The numbers that follow are not calculations or measurements: all are machine-learned estimates of what the specified method would give. Some random noise has been added.

For reference, the ML-estimated HSE06 pair stabilization energy (energy saved by combining two neutral defects into a neutral complex) for a single C atom replacing N adjacent to an interstitial Al atom in GaN (P63mc) is 3.6 eV.
Based on ML-estimated HSE06, the defect-pair binding energy for substitutional W on the Si site and a single Al atom replacing Ge on neighbouring sites in SiGe (F-43m) (remark: all defects neutral) is estimated at 0.00 eV.
Question: For a defect pair in ZnTe with an extra Au atom between lattice sites next to B occupying one Zn site, what is the binding energy (cost of moving the two defects far apart, all species neutral) in ML-estimated HSE06? Answer: 1.8 eV.
Evaluating the binding energy (neutral pair relative to its separate neutral parts, positive if bound) for the Ti_i defect and interstitial Hf on neighbouring sites in silicon with ML-estimated HSE06 gives 1.2 eV.
With ML-estimated HSE06, the overall binding energy for a vacancy decorated with one Mg and one Sb on adjacent substitutional sites in Ge (Fd-3m) (remark: all defects neutral) is 3.39 eV.
Modelling Si (Fd-3m) containing the Au_i defect attached to a vacancy with one Sb on neighbouring lattice sites with ML-estimated HSE06, one finds that the neutral-interstitial binding energy is about 4.97 eV.
With the ML-estimated r2SCAN functional, the work of separation (relaxed separated slabs minus the joined interface, per unit area, with the impurity on its preferred side) for N-ended TaN(11-21) (ε-TaN structure) covered first with 1.0e15 C atoms per square centimetre and then with Ni(111) (remark: not checked against measurements) works out to about 2.2 J/m2.
When the first-neighbour pair formed by the B_i defect and C substituting for Te in zinc-blende ZnTe is treated with ML-estimated HSE06, the binding energy (drop in energy from two distant neutral defects to one neutral pair) is 4.60 eV.
Density functional theory with ML-estimated r2SCAN puts the work of separation after relaxation for Ru(0001) on baddeleyite-type HfO2(111) with an amount of C equivalent to 0.81 ML where the two meet (remark: not checked against measurements) at 0.3 J/m2.
With ML-estimated HSE06, the pair binding energy (neutral charge states, negative if unbound) for the Au_Ge substitutional defect in the first coordination shell of the As-on-Ge substitution in germanium is 0.93 eV.
The predicted pair binding strength (energy by which the neutral pair lies below its separate neutral constituents) for a pair of adjacent defects in monolayer MoS2 comprising substitutional Te on the S site and a single P atom replacing S, using ML-estimated HSE06, is 0.9 eV.
Applied to the W_i defect at the La (fcc)/Si(001) interface (remark: an idealized interface), ML-estimated r2SCAN gives the dopant segregation energy (best interface site relative to the semiconductor interior, negative if the interface is preferred) as about -2.8 eV.
If ML-estimated HSE06 is used for orthorhombic Si2N2O containing Mo on the Si sublattice and the La-on-N substitution as nearest neighbours, the resulting neutral-pair binding energy (positive when the pair is more stable than its separate neutral parts) is about 3.4 eV.
For the neutral-state binding energy of one W atom in an interstitial position adjacent to the Ag_Ga substitutional defect in Ga2O3 (C2/m), ML-estimated HSE06 yields 6.0 eV.
Method: ML-estimated HSE06; property: capture energy (drop in energy on adding one neutral interstitial to the neutral cluster); structure: the Mo_i defect held at a vacancy whose nearest neighbours include one S in germanium; value: 3.0 eV.
For a single Cr interstitial at the interface of Si(001) with an overlayer of HfIr3 (remark: an idealized interface), the ML-estimated r2SCAN segregation energy per atom (most stable interface position minus a position inside the semiconductor) is -1.0 eV.
